These calculated values have been blurred a little, so none is exact

approximate HSE06 hybrid DFT run on o-HfO2 (space group Pca21, orthorhombic), vacant Hf site (remark: v_Hf(-4) may not be converged; v_Hf can rearrange into a lower defect) finished: transition level (4-/2-) above Ev = 2.29 eV
approximate HSE06 hybrid DFT run on m-ZrO2, Ti–vacancy defect pair (Ti_Zr–Va_O) finished: acceptor level (-/0) above Ev = 4.23 eV
approximate HSE06 hybrid DFT run on monoclinic Ga2O3, Mg–S defect pair (Mg_Ga–S_O) (remark: Mg_Ga–S_O(+5) has rearranged away from the named sites; Mg_Ga–S_O(+5) may not be converged) finished: transition level (3+/5+) above Ev = 1.71 eV
approximate HSE06 hybrid DFT run on alpha-quartz SiO2, C–Mg defect pair (C_Si–Mg_Si) (remark: C_Si–Mg_Si can rearrange into a lower defect) finished: double acceptor level (2-/-) above Ev = 3.22 eV
approximate HSE06 hybrid DFT run on As1 Ga1, Ga–Si defect pair (Ga_As–Si_As) finished: donor level (0/+) above Ev = 0.44 eV
approximate HSE06 hybrid DFT run on h-BN, B–O defect pair (B_N–O_N) finished: acceptor level (-/0) above Ev = 3.51 eV
approximate HSE06 hybrid DFT run on alpha-Al2O3, N–Si defect pair (N_O–Si_Al) finished: triple donor level (2+/3+) above Ev = 0.55 eV
approximate HSE06 hybrid DFT run on 4H-SiC (space group P63mc), Cl on C's site next to Sc on Si's site finished: double acceptor level (2-/-) above Ev = 3.27 eV